At the ML-r2SCAN+rVV10 and r2SCAN level, tetragonal GaAgCs₂Cl₆ (I4/mmm) shows a hole Frohlich coupling of 4.1.
At the ML-r2SCAN+rVV10 and r2SCAN level, As4S3Se3 (R3m) shows a hole Frohlich coupling of 1.07.
At the ML-r2SCAN meta-GGA level, LiTi2(VO4)3 (R-3c) shows a hole Frohlich coupling of 3.7.
According to ML-r2SCAN meta-GGA, cubic Zn₂₆GeS₂₇ (F-43m) has a hole Frohlich coupling of 1.63.
According to ML-r2SCAN meta-GGA, tetragonal Y₂GeWO₈ (I-4) has a hole Frohlich coupling of 7.0.
According to ML-r2SCAN+rVV10 and r2SCAN, monoclinic ZnKAsSe₃ (P2₁/m) has a hole Frohlich coupling of 2.72.
At the ML-r2SCAN meta-GGA level, rhombohedral RhScO₃ (R32) shows a hole Frohlich coupling of 1.68.
At the ML-r2SCAN meta-GGA level, monoclinic WV₂Sc₂K₂O₁₂ (P2₁) shows a hole Frohlich coupling of 9.2.
According to ML-r2SCAN+rVV10 and r2SCAN, trigonal SnCs₂As₂S₆ (P-3) has a hole Frohlich coupling of 2.95.
At the ML-r2SCAN meta-GGA level, monoclinic ThK₄O₄ (C2/m) shows a hole Frohlich coupling of 7.4.
According to ML-r2SCAN+rVV10 and r2SCAN, rhombohedral Li₂BaGeSeS₃ (R3) has a hole Frohlich coupling of 2.47.
At the ML-r2SCAN meta-GGA level, orthorhombic InCa₂SbN₄ (Pmn2₁) shows a hole Frohlich coupling of 2.02.